Formula	Symmetry	Functional	E$_{coh}$ (SOC) [eV/atom]
W$_2$Sn$_4$Fe$_2$Nb$_2$Y$_4$C$_3$	#8	ML-r2SCAN	5.68
Ga$_5$Zn$_2$AlLa$_6$Ba$_2$	#162	ML-r2SCAN	3.43
Hg$_2$La$_5$Sb$_4$O$_2$	#12	ML-r2SCAN+rVV10	4.80
Pt$_9$V$_2$Si	#92	ML-r2SCAN	5.52
SnHfSc$_2$	#225	ML-r2SCAN	4.61
Ti6Ga4Co7Pd	Pm-3	ML-r2SCAN	4.63
AuAgK$_2$Si$_2$	#194	ML-r2SCAN+rVV10	3.17
Cs$_2$H$_6$WO$_6$Br$_2$	#14	ML-r2SCAN	4.04
Sr3LaSn2O9	P-3m1	ML-r2SCAN	5.32
Ta2NiPt3	Pmm2	ML-r2SCAN	6.49
ordered Hf$_{0.75}$Zr$_{0.25}$Zn$_3$	#123	ML-r2SCAN	2.82
Sn$_3$In$_2$Sr$_2$	#12	ML-r2SCAN	2.93